{"compound": "TaMoN(001) on AlSb(100)", "method": "ML-r2SCAN+rVV10", "remark": "this method failed a lab check", "interface separation energy [J/m^2]": 1.28}
{"compound": "interface between CuAu(101) and γ-LiAlO2-structured LiAlO2(100)", "method": "ML-r2SCAN+rVV10", "remark": "this method failed a lab check", "work of interfacial separation per unit area [J/m^2]": 0.55}
{"compound": "Cs10Fe5Si2Sn2GeAs", "space_group": "P-1", "method": "ML-DFT-r2SCAN", "predicted band gap [eV]": 0.37}
{"compound": "MgZn7Sc4Si8Sb4O40", "space_group": "P2, No. 3", "method": "ML-DFT-HSE06", "predicted band gap [eV]": 4.95}
{"compound": "rubidium tin trichloride", "space_group": "Pnma, No. 62", "method": "ML-r2SCAN+rVV10", "hole effective mass m_p* [m0]": 0.91}
{"compound": "film of InN(0001)A on TeO2(110)", "method": "ML-r2SCAN+rVV10 with HSE06 band edges", "valence band offset ΔE_v (positive if lower in the substrate) [eV]": 0.60}
{"compound": "interface between CoAl(110) and paratellurite-structured TeO2(101)", "method": "ML-r2SCAN+rVV10", "remark": "this method failed a lab check", "work of interfacial separation per unit area [J/m^2]": 1.49}
{"compound": "amorphous B48C48Si4 at 2.369 g/cm³", "method": "ML-DFT-r2SCAN", "remark": "a learned potential made the glass", "static dielectric constant": 13.5}
{"compound": "michenerite (BiPdTe)", "system": "(100) facet", "method": "ML-RPBE", "energy of adsorption of OH (GGA-RPBE) [eV]": 0.61}
{"compound": "In3HfF7", "space_group": "Cm, No. 8", "method": "ML-DFT-HSE06", "high-frequency relative permittivity": 3.53}
{"compound": "Se-Ge-Sb glass (19 at.% Ge and 15 at.% Sb, balance Se)", "method": "ML-r2SCAN+rVV10", "remark": "a learned potential made the glass", "material density [g cm⁻³]": 4.53}
{"compound": "I41/amd Sn(101) on P-3m1 PtSe2(0001)", "method": "ML-r2SCAN+rVV10", "remark": "this method failed a lab check", "interface separation energy [J/m^2]": 0.55}
{"compound": "amorphous GaO0.33N0.78 on a 4H-SiC substrate", "method": "ML-r2SCAN with hybrid band edges", "remark": "a learned potential made the glass; this method failed a lab check", "conduction band offset (insulator relative to the semiconductor) [eV]": -1.13}
{"compound": "Au3Nb on amorphous ZrO2", "method": "ML-DFT-r2SCAN", "remark": "a learned potential made the glass; this method failed a lab check", "WF_eff [eV]": 4.53}
{"compound": "HoPdTl", "space_group": "P-62m", "method": "ML-DFT-r2SCAN", "plasma frequency ω_p [eV]": 3.67}
{"compound": "MnCdS2", "space_group": "Pna21, No. 33", "system": "Li interstitial defect", "method": "ML-DD-RSH-CAM", "remark": "further charges may be stable", "(1+/0) level relative to the valence band maximum [eV]": 3.55}